These calculated values have been blurred a little, so none is exact.

Based on approximate HSE, the complex binding energy for neutral pair from neutral constituents (positive = bound) for a Si atom occupying a Hf lattice site adjacent to a Si atom occupying a Hf lattice site in polar orthorhombic hafnium(IV) oxide (Pca21, orthorhombic) is estimated at about 0.81 eV.
When a Ge atom occupying an Al lattice site adjacent to a N atom occupying an O lattice site in α-aluminum(III) oxide is treated with approximate HSE, the complex binding energy for neutral pair from neutral constituents (positive = bound) is about 4.5 eV.
Checked the approximate HSE complex binding energy for neutral pair from neutral constituents (positive = bound) for a F atom occupying an O lattice site adjacent to a Sb atom occupying a Ge lattice site in argutite (germanium(IV) oxide) and got about 0.31 eV.
The approximate HSE complex binding energy for neutral pair from neutral constituents (positive = bound) for H at an interstitial site adjacent to a native O interstitial in hexagonal lanthanum sesquioxide is 2.19 eV.
Modelling a Zr atom occupying a Sc lattice site adjacent to an O-site vacancy in bixbyite scandium sesquioxide with approximate HSE, one finds that the complex binding energy for neutral pair from neutral constituents (positive = bound) is about 0.6 eV.
Property: complex binding energy for neutral pair from neutral constituents (positive = bound); system: Si on Hf's site next to Y on Hf's site in HfO2 (Pca21); approximate HSE value: 0.33 eV.
Q: What is the approximate HSE complex binding energy for neutral pair from neutral constituents (positive = bound) for a Si atom occupying an Al lattice site adjacent to a Si atom occupying an Al lattice site in B3 aluminium arsenide? A: 0.23 eV.
Applied to a F atom occupying a C lattice site adjacent to a N atom occupying a C lattice site in 4H-carborundum, approximate HSE gives the complex binding energy for neutral pair from neutral constituents (positive = bound) as 0.88 eV.
The complex binding energy for neutral pair from neutral constituents (positive = bound) obtained with approximate HSE for a N atom occupying an O lattice site adjacent to a Zn atom occupying an Al lattice site in α-aluminum(III) oxide is about 1.4 eV.
According to approximate HSE, the complex binding energy for neutral pair from neutral constituents (positive = bound) for a substitutional N dopant adjacent to a substitutional S dopant in diamond-cubic germanium (Fd-3m, cubic) equals 1.90 eV.
